Properties predicted by machine learning for real and hypothetical materials.

- Ca5NdInTe2O14 (P2): ML-DFT-r2SCAN ε(0) 15
- La2MgVO6 (R-3): ML-DFT-HSE06 ε(0) 36
- ordered LaIn1.5Al0.5N3 (P1): ML-DFT-PBEsol ε(0) 21
- Sr4Si3CO12 (P2_1/c): ML-r2SCAN+U, with HSE06's ε∞ ε(0) 9
- Ni3Mo2O8(SO3) (P1): ML-r2SCAN+U and HSE06 ε(0) 9
- Cs2TiSe4 (C2/m): ML-r2SCAN and r2SCAN+rVV10 ε(0) 8
- LaTmS3 (Pnma): ML-r2SCAN and r2SCAN+rVV10 ε(0) 19
- Cs2WF6 (P-3m1): ML-PBEsol+U ε(0) 7
- LaCu2O4 (I41/a): ML-DFT-r2SCAN ε(0) 15
- Sr2ScGaSe5 (R3): ML-r2SCAN and r2SCAN+rVV10 ε(0) 15
- CdTeF6 (R-3): ML-DFT-r2SCAN ε(0) 10
- C10H16CdI2O4S4 (P-4m2): ML-r2SCAN and r2SCAN+rVV10 ε(0) 4.6